Calculated results with some random noise added

{"formula": "polar orthorhombic HfO2", "sg": "Pca21", "case": "complex of substitutional magnesium on the hafnium sublattice and yttrium substituting for hafnium", "xc": "approximate HSE06", "binding energy of the pair in charge state -3 [eV]": -0.55}
{"formula": "BN", "case": "S interstitial [-2], hexagonal", "xc": "approximate r2SCAN", "activation energy for migration (within the (0 0 1) plane) [eV]": 1}